Approximate values: calculated results with some random noise added.

Within the approximate r²SCAN+rVV10 approximation, the work per unit area to separate the interface into two free surfaces for Nb5B6(010) deposited on cubic GaN(100) (remark: this method failed a lab check: work of separation) takes the value 5.65 J/m².
Question: For the interface of In0.25Ga0.75N on GaN(0001), what is the E_v(In0.25Ga0.75N) - E_v(GaN) in approximate r2SCAN meta-GGA? Answer: about 0.15 eV.
[approximate r2SCAN meta-GGA] The upper-bound migration barrier for 3D percolation for Au_{i} diffusion in SnO (P4/nmm, tetragonal, q=+1) is 3.1 eV.
In the approximate r2SCAN meta-GGA description of B on C's site next to Sc on Si's site in 4H-SiC (P63mc) (remark: B_C–Sc_Si can rearrange into a lower defect), the lowest energy found relative to the nearest-neighbour configuration for defects 4.4 Å apart in charge state -2 is -0.76 eV.
What does approximate HSE06 hybrid DFT give for the energy of segregation to the interface from within Al0.25Ga0.75As of interfacial As-site Se in the Al0.25Ga0.75As/GaAs(001) heterostructure (1.56×10¹⁴ atoms/cm²)? about 0.04 eV.
